A fitted model's guesses for real and hypothetical materials (not first-principles results).

Crystal, Theory, Remark, Work of separation [J/m²]
tetragonal TaO2(100)/cubic BaF2(110) interface, ML-r2SCAN+rVV10, this method failed a lab check, 0.8
tetragonal ZrGeO4(001)/rhombohedral Sb2Te3(0001) interface, ML-r2SCAN+rVV10, this method failed a lab check, 0.3
monoclinic GdNbO4(010)/monoclinic ScNbO4(010) interface, ML-r2SCAN+rVV10, this method failed a lab check, 2.0
rhombohedral PdCoO2(01-12)/tetragonal Mo2N(001) interface, ML-r2SCAN+rVV10, this method failed a lab check, 2.9
Fm-3m Au(111) on P63/mmc BaAgP(0001), ML-r2SCAN+rVV10, this method failed a lab check, 1.1
tetragonal HfO2(100)/tetragonal MgGeAs2(100) interface, ML-r2SCAN+rVV10, this method failed a lab check, 1.2
cubic Au(110)/tetragonal ZrSiSe(001) interface, ML-r2SCAN+rVV10, this method failed a lab check, 0.9
tetragonal SrS2(112)/rhombohedral NiCl2(0001) interface, ML-r2SCAN+rVV10, this method failed a lab check, 0.4
"hexagonal LiPd(10-11)/cubic Cu(100) interface, lattice match 3", ML-r2SCAN+rVV10, this method failed a lab check, 2.7
cubic NdHg(100)/cubic ZnSe(110) interface, ML-r2SCAN+rVV10, this method failed a lab check, 1.9
cubic RuSi(110)/cubic Ca2Ta2O7(110) interface, ML-r2SCAN+rVV10, this method failed a lab check, 0.9
hexagonal BaAl2O4(0001)/hexagonal CdSe(10-10) interface, ML-r2SCAN+rVV10, this method failed a lab check, 0.9
"rhombohedral PtTe(0001)/TiSi2(010) [Fddd] interface, lattice match 2", ML-r2SCAN+rVV10, this method failed a lab check, 1.2
SiO2(110) [I-42d]/cubic NdS(100) interface, ML-r2SCAN+rVV10, this method failed a lab check, 1.9
orthorhombic Cu2MgSiS4(010)/tetragonal SnO2(100) interface, ML-r2SCAN+rVV10, this method failed a lab check, 0.6
"F-43m ZnS(110) on P-3m1 CaMg2As2(0001), fit 3", ML-r2SCAN+rVV10, this method failed a lab check, 0.7